Machine-learning estimates, not calculations

| formula | symmetry | case | functional | result |
|---|---|---|---|---|
| 4H-SiC | - | pair made of substitutional vanadium on the Si site and substitutional Be on the Si site | estimated HSE06 | Eb (Be_{Si}⁻ + vanadium_{Si}⁰ -> (Be_{Si}-vanadium_{Si})⁻, positive = bound) 1.14 eV |
| α-Al2O3 | - | nearest-neighbor pair of a Li atom occupying an Al site and Cd at an Al site | ML-estimated HSE06 | binding energy (positive if they attract) (Cd_Al(-1) + Li_Al(0) → Cd_Al–Li_Al(-1)) 0.55 eV |
| rhombohedral LaAlO3 | - | Sn at an Al site next to a Li_i interstitial | ML-predicted HSE06 | binding energy associated with Sn_Al(0) + Li_i(+1) + e⁻ → Sn_Al–Li_i(0) 0.29 eV |
| wurtzite GaN | - | Sc on the Ga sublattice and N substituting for Ga on neighbouring sites | estimated HSE06 | defect-pair binding energy for N_Ga(+2) + Sc_Ga(0) → N_Ga–Sc_Ga(+2) 0.46 eV |
| zircon, ZrSiO4 | - | Mg_Si-Mo_Si complex | ML-HSE06 | pair binding energy at total charge -2 0.13 eV |
| monoclinic ZrO2 | - | W_Zr-Cl_i pair | ML-HSE06 | binding energy, neutral complex from neutral partners 0.53 eV |
| low quartz (SiO2) | - | Li on Si's site next to Zr on Si's site | ML-predicted HSE06 | binding energy (positive if they attract) (Li_Si(+1) + Zr_Si(0) → Li_Si–Zr_Si(+1)) 1.64 eV |
| diamond-cubic Ge | Fd-3m | Bi on the Ge site next to a Be_i interstitial | ML-predicted HSE06 | binding energy in the neutral charge state 0.44 eV |
| wurtzite ZnO | P63mc | Cd_Zn-Mg_Zn complex | ML-HSE06 | binding energy with the Fermi level at mid-gap 0.02 eV |
| cubic GaP | - | complex of B on the Ga site and interstitial O | estimated HSE06 | energy released by the reaction B_Ga(0) + O_i(0) → B_Ga–O_i(0) 0.49 eV |
| wurtzite AlN | P63mc | Ge_Al-Mo_Al pair | ML-estimated HSE06 | pair binding energy at total charge -2 0.52 eV |
| SiGe, ordered as zinc blende (the real alloy is random) | - | Al in place of one Si atom paired with an extra, interstitial C atom | estimated HSE06 | pair binding energy at total charge -1 0.39 eV |
| silicon | - | Ag_Si substitutional defect next to substitutional Ag on the Si site | estimated HSE06 | defect-pair binding energy for Ag_Si(-1) + Ag_Si(0) → Ag_Si–Ag_Si(-1) 1.82 eV |
| sinoite (Si2N2O) | - | Ni atom occupying a Si site beside a F_N substitution | estimated HSE06 | binding energy for E_F pinned at mid-gap 3.53 eV |
| rock-salt MgO | - | manganese substituting for magnesium next to a nickel interstitial | estimated HSE06 | E_B (neutral) 0.57 eV |
| wurtzite BeO | - | Ti_Be-Zn_Be pair | ML-predicted HSE06 | binding energy, neutral complex from neutral partners 0.32 eV |
| β-Ga2O3 | - | Sc atom occupying a Ga site beside Be replacing a Ga atom | ML-estimated HSE06 | binding energy for Be_Ga(0) + Sc_Ga(0) → Be_Ga–Sc_Ga(0) 0.09 eV |
| hafnon (HfSiO4) | - | C_O-Y_Si pair | surrogate HSE06 | binding energy (positive if they attract) (C_O(+1) + Y_Si(-1) → C_O–Y_Si(0)) 1.61 eV |
| anatase TiO2 | - | Mg atom occupying a Ti site next to Sc substituting for Ti | ML-HSE06 | reaction energy gain for Mg_Ti(+1) + Sc_Ti(0) → Mg_Ti–Sc_Ti(+1) 0.55 eV |
| β-Si3N4 | - | Ta_Si-Zn_Si pair | estimated HSE06 | Fermi-level-dependent binding energy at the conduction band's bottom -1.21 eV |
| Cu2O | Pn-3m | Zn on Cu's site next to a vacancy of O | estimated HSE06 | stabilization energy of the pair in Zn_Cu(+1) + v_O(0) → Zn_Cu–v_O(+1) 0.21 eV |
| zinc-blende GaAs | - | complex of a copper interstitial and a fluorine interstitial | ML-HSE06 | association energy for Cu_i(+1) + F_i(-1) → Cu_i–F_i(0) 0.56 eV |
| m-HfO2 | - | vanadium interstitial neighboring carbon on the oxygen site | surrogate HSE06 | binding energy (positive if they attract) (Fermi level at the host's own trapped hole's level) -4.31 eV |
| bulk 2H-WSe2 | - | Sc substituting for W immediately neighbouring N occupying one Se site | ML-HSE06 | energy gain upon N_Se(0) + Sc_W(-1) → N_Se–Sc_W(-1) 0.44 eV |
| bixbyite In2O3 | Ia-3 | Ca_In-Sb_In pair | ML-HSE06 | binding energy with the Fermi level at mid-gap 0.93 eV |
| cubic diamond (C) | - | Pt on the C site beside O at a C site | ML-HSE06 | binding energy of the neutral pair 4.47 eV |
| HfZrO4 | Pc | substitutional Ta on the Hf site immediately neighbouring one C atom in place of a host Zr atom, an ordered alloy | ML-predicted HSE06 | charge-conserving binding energy for C_Zr(+3) + Ta_Hf(+1) → C_Zr–Ta_Hf(+4) 0.16 eV |
| zinc-blende AlAs | - | Be_Al substitutional defect as a nearest neighbour of substitutional Sb on the Al site | ML-estimated HSE06 | binding energy (positive if they attract) (Be_Al(-1) + Sb_Al(0) → Be_Al–Sb_Al(-1)) 0.17 eV |
| hexagonal BN | - | complex of Fe in place of one B atom and N replacing a B atom | surrogate HSE06 | charge-neutral pair binding energy 1.22 eV |
| cubic Sc2O3 | Ia-3 | Al on Sc's site next to Lu on Sc's site | ML-predicted HSE06 | binding energy (positive if they attract) (Al_Sc(-1) + Lu_Sc(0) → Al_Sc–Lu_Sc(-1)) 0.09 eV |
| 2H-WS2 | - | S vacancy next to interstitial K | estimated HSE06 | stabilization energy of the pair in v_S(0) + K_i(+1) → v_S–K_i(+1) 0.38 eV |
| rutile SnO2 | - | Ga_Sn-Ge_Sn complex | ML-estimated HSE06 | association energy for Ga_Sn(0) + Ge_Sn(0) → Ga_Sn–Ge_Sn(0) 0.24 eV |